Estimates, from a fitted model

Columns: ML-estimated bulk modulus K [gigapascals]; ML-estimated thermal conductivity [W/(m K)]; ML-estimated linear coefficient of thermal expansion [10⁻⁶ K⁻¹]; ML-estimated Debye temperature [kelvins]
ScBr₃: 15 1.70 23.6 170
Sn₂Ga₂O₇: 200 6.9 6.3 520
Y₂Si₄OsRh: 140 9.8 10.3 370
InB6: 160 36.3 7.6 660
HfYO₁₁: 39 1.58 16.9 300
TaH₂: 180 38.7 9.7 390
TaInS2O8: 33 2.08 14.7 280
Fe₂.₉Ga₀.₁O₄: 180 6.6 10.4 530
Ga₂Sm₂SrO₇: 160 2.81 10.0 500
CaCu(SO3)2: 45 2.23 14.0 360
Al₂CaGd₂O₇: 180 2.97 9.5 590
PdMg₂O₄: 150 8.2 8.5 550
Zn₀.₀₉In₁.₉₁O₃: 170 8.0 8.7 420
Y₃N₂I₃O₁₅: 48 1.23 21.9 280
BrFeS: 22 4.67 20.6 210
SrSi₂O₅: 110 2.76 9.9 550